Estimates, from a fitted model

# ML-estimated Youngs modulus [GPa]; ML-estimated enthalpy of formation [eV/atom]; ML-estimated atomic volume [Å³]; ML-estimated volume modulus [gigapascals]; ML-estimated thermal conductivity k [W/mK]
HfTi₅C₆ is 444, -0.97, 10.91, 239, 34
CsTbF₄ is 53, -3.96, 18.36, 46.3, 1.8
Er₀.₅₆₇Sc₀.₁₀₀₁Yb₀.₆₆₇Y₀.₆₆₇Ge₂S₇ is 62, -1.31, 23.0, 52, 1.3
Zn₈In₅ is 54, -0.02, 19.38, 59, 68
Zr₁.₉₁Ni₂Sn₁.₀₉ is 182, -0.65, 17.12, 147, 14
Te₀.₉₇Pt₀.₀₃ is 41.8, -0.02, 32.8, 24.1, 1.3
Ba₀.₉₂Ni₄Sb₃.₀₂Sn₈.₉₈ is 106, -0.32, 22.7, 83, 18
Ge₁.₀₆Fe₂.₉₄N₀.₈₆ is 225, -0.14, 10.98, 189, 8
TaGa2 is 192, -0.21, 17.03, 130, 14
Ba₀.₄₂Ni₄As₁₀.₁Sn₁.₉ is 126, -0.27, 18.78, 94, 10
cubic CoSr (Pm3̄m, cubic) is 27.2, 0.10, 31.0, 25.2, 7.6
Ti₀.₅₄Y₀.₀₄₄Tm₀.₁₇₆V₀.₂₄C is 357, -0.74, 11.05, 216, 15
Ti₀.₃₅₆₄Zr₀.₀₀₃₆Ta₀.₄₃V₀.₂₁C is 502, -0.80, 10.49, 283, 19
TiZrLiO is 174, -1.55, 13.83, 121, 21
MnMg₅Ge is 81, -0.14, 20.0, 53, 6.5
Dy3Nb0.47Ta0.53O7 is 201, -3.66, 13.31, 146, 1.1
TaC0.9016Ge0.0784 is 445, -0.70, 11.40, 314, 25
Ti3.5056Ta1.5024Si2.352Al0.64 is 262, -0.69, 15.63, 162, 14
Mn₅Si₀.₅₇P₀.₄₃B₂ is 277, -0.42, 10.20, 167, 9
Tl₅VNi₄ is 80, 0.09, 17.73, 88, 11
La₅Ti₂CsS₅O₇ is 99, -3.05, 19.47, 76, 1.4
TmTaO4 is 193, -3.57, 12.04, 169, 2.9